Approximate values from a learned model for materials that may not exist (not calculations).

With ML-r²SCAN, we obtain for Sr₂Ru₂ZnSi (P4mm) a plasma frequency of 1.81 eV.
With ML-r²SCAN, we obtain for Ti₂TaRu (P4/mmm) a plasma frequency of 5.33 eV.
Calculations on PrIrGe (Pnma) with ML-r²SCAN yield a plasma frequency of 2.81 eV.
With ML-r²SCAN, we obtain for Ti₆Pt₅Ga (C2/m) a plasma frequency of 3.19 eV.
With ML-r²SCAN+rVV10, we obtain for SrHfAs₂ (R3̄m) a plasma frequency of 1.88 eV.
Calculations on RuTaO₄ (I4₁md) with ML-r²SCAN yield a plasma frequency of 0.50 eV.
Calculations on Al₃Ag₂Au (P4/mmm) with ML-r²SCAN yield a plasma frequency of 7.09 eV.
Calculations on Sc2AgPd (P222) with ML-r²SCAN yield a plasma frequency of 3.42 eV.
Calculations on HfAsPt10Rh11 (P6/mmm) with ML-r²SCAN yield a plasma frequency of 4.20 eV.
Calculations on Zr₅ZnAs₃ (P6₃/mcm) with ML-r²SCAN yield a plasma frequency of 2.54 eV.
Calculations on K₂CrAs₂ (Ibam) with ML-r²SCAN+rVV10 yield a plasma frequency of 1.62 eV.
With ML-r²SCAN, we obtain for Ta4FeAs (P4/mcc) a plasma frequency of 2.11 eV.
With ML-r²SCAN, we obtain for Ti6Sn2O (P-3m1) a plasma frequency of 1.96 eV.
Calculations on CaPbGe (Cmcm) with ML-r²SCAN yield a plasma frequency of 4.43 eV.
Calculations on MnNiGe (P3̄m1) with ML-r²SCAN yield a plasma frequency of 4.13 eV.
Calculations on CaPd8Al4 (Cm) with ML-r²SCAN yield a plasma frequency of 4.13 eV.
Calculations on KMg₂In₃Sn₆Pd (Cmmm) with ML-r²SCAN yield a plasma frequency of 4.74 eV.
With ML-r²SCAN, we obtain for Sc₂FePd₅Sm₂ (P4/mbm) a plasma frequency of 2.88 eV.
With ML-r²SCAN+rVV10, we obtain for LaCoCuHg₈Au₃ (P3̄1m) a plasma frequency of 3.78 eV.
Calculations on ordered Sr₀.₅Ca₀.₅ZnGe (P3̄m1) with ML-r²SCAN yield a plasma frequency of 1.41 eV.
With ML-r²SCAN, we obtain for CaPt₄Zn₈ (I4/mmm) a plasma frequency of 5.86 eV.
Calculations on RhMnB (Fdd2) with ML-r²SCAN yield a plasma frequency of 2.01 eV.
Calculations on Co7ZnB4 (Cmmm) with ML-r²SCAN yield a plasma frequency of 2.77 eV.
Calculations on PuTe₂ (P4/nmm) with ML-r²SCAN yield a plasma frequency of 4.15 eV.
Calculations on Ba₂W₂Sm₅ (P1̄) with ML-r²SCAN yield a plasma frequency of 1.64 eV.
Calculations on NbAlVPt8 (P-3m1) with ML-r²SCAN yield a plasma frequency of 2.81 eV.
With ML-r²SCAN, we obtain for BaAu₄As₃ (P4/mmm) a plasma frequency of 4.02 eV.
Calculations on SrNi₅Ge₃ (P2/c) with ML-r²SCAN yield a plasma frequency of 2.80 eV.
With ML-r²SCAN, we obtain for Sr3GeCu3 (C2/m) a plasma frequency of 2.51 eV.
With ML-r²SCAN, we obtain for Mg₂Cu₆As₅ (R3̄m) a plasma frequency of 3.79 eV.
With ML-r²SCAN, we obtain for RhSb₂ (Pnnm) a plasma frequency of 3.53 eV.
With ML-r²SCAN, we obtain for ScLi₂Y (P4mm) a plasma frequency of 2.50 eV.